Every entry in this file is a machine-learned estimate of what the listed functional would return, not a calculated or measured result. Some random noise has been added.

The estimated hybrid DFT (HSE06) number for the pair binding energy for neutral pair from neutral constituents (positive = bound) of P on Ti's site next to interstitial C in anatase TiO2 (I41/amd) is about 3.47 eV.
Estimated hybrid DFT (HSE06) binding energy of the complex for neutral defects (> 0 is attractive) for Zn on B's site next to interstitial Co in h-BN (P63/mmc): about 5.19 eV.
If you need the pairing energy (neutral defects, positive if bound) for a defect pair of a phosphorus dopant on a hafnium site and a gold dopant on a hafnium site (P(Hf)–Au(Hf)) in zircon-type hafnium silicate, estimated hybrid DFT (HSE06) gives 4.91 eV.
For the binding energy Eb for neutral defects (energy released on pairing) for a Sb substitutional on O neighboring the Ag interstitial in zircon-type ZrSiO4, the estimated hybrid DFT (HSE06) value is about 3.6 eV.
The estimated hybrid DFT (HSE06) result for the complex binding energy (neutral defects, > 0 is attractive) of the complex formed by zinc replacing silicon and interstitial iron (Zn_Si–Fe_i) in 4H-silicon carbide (P63mc) is 3.6 eV.
At the estimated hybrid DFT (HSE06) level, the pairing energy for neutral pair from neutral constituents (positive = bound) for a pair made of F at an interstitial site and Hf at an interstitial site (F_{i}–Hf_{i}) in C-type Sc2O3 is 5.5 eV.
Next is interstitial Fe next to interstitial W in cubic Y2O3 (Ia-3), where estimated hybrid DFT (HSE06) puts the complex binding energy for neutral defects (positive means attraction) at about 2.0 eV.
For a hydrogen-on-oxygen substitution next to a silver interstitial in magnesium oxide (MgO), the binding energy of the complex (neutral defects, > 0 is attractive) expected from estimated hybrid DFT (HSE06) is about 5.3 eV.
For a system consisting of Co on Ge's site next to S on O's site in rutile GeO2 (P42/mnm), the estimated hybrid DFT (HSE06) binding energy of the complex (neutral pair from neutral constituents, positive means attraction) is 1.4 eV.
Result for a nearest-neighbor Crᵢ–Auᵢ pair in α-quartz germania (P3₁21, No. 152), estimated hybrid DFT (HSE06) level, pair binding energy (positive = bound) for neutral pair from neutral constituents: about 2.29 eV.
Modelling N on C's site next to Te on C's site in 4H-SiC (P63mc) with estimated hybrid DFT (HSE06), one finds that the E_bind (neutral pair from neutral constituents, positive if bound) is 1.6 eV.
For v_O–S_O in o-hafnium oxide (Pca2₁), the estimated hybrid DFT (HSE06) E_bind (neutral pair from neutral constituents, positive if bound) is 1.0 eV.
Estimated hybrid DFT (HSE06) puts the binding energy (positive if they attract) (between neutral defects) for a H–vacancy defect pair (Hᵢ–V_Ca) in fluorite CaF₂ at 7.0 eV.
For the Zn-Cu pair (Zn_{i}–Cu_{Zn}) in ZnO (zinc(II) oxide), estimated hybrid DFT (HSE06) gives the pairing energy for neutral defects (> 0 is attractive) as about 3.3 eV.
In the estimated hybrid DFT (HSE06) description of the Sc_i-Co_i associate in 2H-AlN, the binding energy of the complex (> 0 is attractive) for neutral pair from neutral constituents is 1.36 eV.
Modelling Hf on Mg's site next to Nb on Mg's site in MgO (Fm-3m) with estimated hybrid DFT (HSE06), one finds that the association energy (neutral pair from neutral constituents, isolated defects minus complex) is 2.5 eV.
The table lists the estimated hybrid DFT (HSE06) E_bind (energy released on pairing) for neutral defects for a Mn–vacancy defect pair (Mn(i)–v(O)) in C-type Sc2O3 as 1.4 eV.
For the binding energy (separated minus paired, all defects neutral) for the first-neighbour pair formed by an extra Na atom on the monolayer and an empty W lattice site in 1L WS2, the estimated hybrid DFT (HSE06) value is 2.3 eV.
